ML-r2SCAN predicts that Pr2CoC2 (Pnma) has a formation energy from the elements of -0.19 eV/atom.
ML-r2SCAN+rVV10 gives melt-quenched amorphous W0.82Zr0.09Ga0.09O1.54N0.83 (remark: a learned potential made the glass) a ΔE_form of -1.76 eV/atom.
ML-r2SCAN predicts that Mn2TaSe3 (Pm) has an estimated Eg of 0.00 eV.
ML-r2SCAN gives MnPd2Te3 (C2/m) a free-carrier plasma frequency of 2.98 eV.